Estimated by a model fitted to DFT

wurtzite AlN in P63mc, Lu atom occupying an Al site next to a vacant Al site by estimated HSE06 (remark: shallow levels aren't counted) -> transition level above valence band (-1/-2) 2.34 eV
zinc-blende GaP, Ge substituting for Ga next to Sr at a Ga site by ML-HSE06 (remark: shallow levels aren't counted) -> +1/0 charge-state transition energy above the VBM 0.02 eV
4H-SiC, nearest-neighbor pair of oxygen in place of one carbon atom and indium on the carbon site by surrogate HSE06 (remark: shallow levels aren't counted) -> thermodynamic charge transition level (+3/+2) from the valence band 0.13 eV
Si-I, nearest-neighbour configuration of a single Fe interstitial and Cl at a site normally held by Si by estimated HSE06 (remark: shallow levels aren't counted) -> thermodynamic charge transition level (+2/+1) from the valence band 0.36 eV
HfO2 in Pca21, silver migration by the interstitial mechanism, polar orthorhombic, charge +2 by surrogate r2SCAN -> activation energy for migration 1.71 eV
InGaZnO4 in P2/m, Ge on the In site paired with a Li atom occupying an In site, an ordered alloy by surrogate HSE06 (remark: shallow levels aren't counted) -> transition level for +1/0 relative to the VBM 0.45 eV
ZrO2, S on the O site paired with a O vacancy carrying total charge -2, tetragonal by surrogate r2SCAN -> migration enthalpy 3.67 eV
wurtzite GaN, substitutional aluminum on the gallium sublattice paired with substitutional titanium on the gallium sublattice by ML-estimated HSE06 (remark: shallow levels aren't counted) -> ε(+1/0) above the valence band maximum 2.85 eV
Y2O3 in Ia-3, interstitial Cl atoms in charge state +1, bixbyite by ML-predicted HSE06 -> kinetic barrier to long-range diffusion 1.82 eV
Hf0.5Zr0.5O2 in hafnia's polar orthorhombic form, with Hf and Zr in alternate (001) planes, N occupying one O site as a nearest neighbour of Y occupying one Zr site by ML-estimated HSE06 (remark: shallow levels aren't counted) -> +3/+2 level below the conduction band minimum 4.27 eV
α-quartz GeO2 in P3121, Al on Ge's site next to interstitial Mn by ML-HSE06 (remark: shallow levels aren't counted) -> E(0/-1) − E_VBM 5.25 eV
alpha-Al2O3 in R-3c, 1NN complex of As occupying one O site with Ge occupying one Al site by estimated HSE06 -> binding energy of the +2 complex 0.2 eV